Rough figures, taken from calculations and perturbed at random.

The electron barrier height shift for Ga for Si in plane 3 (site 2, with 1 Ge and 3 Si as neighbours) at a contact of amorphous Ti0.33(Si,Ge)0.67 on Si0.5Ge0.5, sample 4, according to approximate HSE06 with spin–orbit coupling, is about 0.41 eV.
Within the approximate r²SCAN+rVV10 approximation, the work of interfacial separation for orthorhombic Pd2B(110) on rhombohedral CuRhO2(10-14) (remark: this method failed a lab check: work of separation) takes the value about 3.56 J m⁻².
Modelling Br_i at the GaP/Si(001) heterointerface (1.69×10¹⁴ cm⁻²) with approximate HSE06 hybrid DFT, one finds that the interfacial interstitial energy relative to the main interface site is -0.02 eV.
For a system consisting of a WTe2/WSi2N4 heterobilayer (remark: this method failed a lab check: barrier for holes), the approximate r²SCAN+rVV10 with HSE06 band edges band offset VBM(bottom layer) − VBM(top layer) is about -0.8 eV.
In approximate HSE06 hybrid DFT, the complex binding energy (neutral pair from neutral constituents, positive means attraction) associated with the Sc-vacancy pair (Sc_{Hf}–V_{O}) in ZrHfO4 (Pc, ordered alloy phase) is about 3.47 eV.
